| crystal | symmetry | case | functional | VBM depth below vacuum [eV] |
|---|---|---|---|---|
| BCl3 | C2/m | (110) surface, from the bulk band edges | ML-DFT-HSE06 | 8.79 |